- Fe(110) in contact with SrMoO4(001): ML-r²SCAN+rVV10 with HSE06 band edges electron barrier 0.9 eV
- Au(111) on ThO2(111) (fluorite structure): ML-r²SCAN+rVV10 with HSE06 band edges electron barrier 3.4 eV
- Sn(100) in contact with Li2SiO3(100): ML-r²SCAN+rVV10 with HSE06 band edges electron barrier 3.7 eV
- Re(0001) on WO3(−101) (monoclinic tungsten trioxide structure): ML-r²SCAN+rVV10 with HSE06 band edges electron barrier 0.0 eV
- Au(111) in contact with Hf-terminated SrHfO3(010): ML-r²SCAN+rVV10 with HSE06 band edges electron barrier 3.3 eV
- Cu(001) on LaGaO3(010) (orthorhombic perovskite structure): ML-r²SCAN+rVV10 with HSE06 band edges electron barrier 2.8 eV
- CoAl(110) in contact with YPO4(100): ML-r²SCAN+rVV10 with HSE06 band edges electron barrier 3.5 eV
- Al3Sc(111) in contact with YTaO4(010): ML-r²SCAN+rVV10 with HSE06 band edges electron barrier 0.8 eV
- Co(0001) in contact with CuAlO2(01−12): ML-r²SCAN+rVV10 with HSE06 band edges electron barrier 1.8 eV
- Na(110) in contact with Zr-terminated SrZrO3(101): ML-r²SCAN+rVV10 with HSE06 band edges electron barrier 0.5 eV
- Pb(001) on LaScO3(010) (orthorhombic perovskite structure): ML-r²SCAN+rVV10 with HSE06 band edges electron barrier 2.7 eV
- Al3Sc(111) in contact with LiCl(001): ML-r²SCAN+rVV10 with HSE06 band edges electron barrier 3.8 eV
- Sn(100) in contact with Li3PO4(010): ML-r²SCAN+rVV10 with HSE06 band edges electron barrier 4.6 eV
- La(111) in contact with B2O3(01−11): ML-r²SCAN+rVV10 with HSE06 band edges electron barrier 2.4 eV
- Sn(100) on Ta3N5(011) (pseudobrookite structure): ML-r²SCAN+rVV10 with HSE06 band edges electron barrier 0.0 eV
- Bi(0001) on MgTiO3(10−14) (ilmenite structure): ML-r²SCAN+rVV10 with HSE06 band edges electron barrier 1.2 eV
- Ag(111) in contact with Zr-terminated CaZrO3(010): ML-r²SCAN+rVV10 with HSE06 band edges electron barrier 2.3 eV
- Ga(010) in contact with CaF2(110): ML-r²SCAN+rVV10 with HSE06 band edges electron barrier 4.2 eV
- Fe(110) in contact with LaInO3(100): ML-r²SCAN+rVV10 with HSE06 band edges electron barrier 1.0 eV
- Ce(001) in contact with NaCl(001): ML-r²SCAN+rVV10 with HSE06 band edges electron barrier 1.4 eV
- Ni(001) in contact with Ta2O5(111): ML-r²SCAN+rVV10 with HSE06 band edges electron barrier 1.1 eV
- Os(0001) in contact with Bi2O3(010): ML-r²SCAN+rVV10 with HSE06 band edges electron barrier 1.3 eV
- In(101) in contact with LaScO3(010): ML-r²SCAN+rVV10 with HSE06 band edges electron barrier 2.5 eV
- Sn(100) in contact with LaAlO3(11−20): ML-r²SCAN+rVV10 with HSE06 band edges electron barrier 1.4 eV
- Bi(0001) on LaGaO3(120) (orthorhombic perovskite structure): ML-r²SCAN+rVV10 with HSE06 band edges electron barrier 2.4 eV
- Ir(001) in contact with BaO-terminated BaZrO3(001): ML-r²SCAN+rVV10 with HSE06 band edges electron barrier 1.9 eV
- Pt3Sn(111) in contact with Ti-terminated CaTiO3(010): ML-r²SCAN+rVV10 with HSE06 band edges electron barrier 0.9 eV
- Re(0001) on Na2O(111) (antifluorite structure): ML-r²SCAN+rVV10 with HSE06 band edges electron barrier 2.6 eV
- Pd(001) in contact with Sr-terminated SrSnO3(010): ML-r²SCAN+rVV10 with HSE06 band edges electron barrier 1.0 eV
- Rh(111) in contact with ThO2(111): ML-r²SCAN+rVV10 with HSE06 band edges electron barrier 2.9 eV
- Ag(111) on Ca-ended CaZrO3(010) (orthorhombic perovskite structure): ML-r²SCAN+rVV10 with HSE06 band edges electron barrier 2.5 eV
- Bi(0001) on LaInO3(010) (orthorhombic perovskite structure): ML-r²SCAN+rVV10 with HSE06 band edges electron barrier 1.6 eV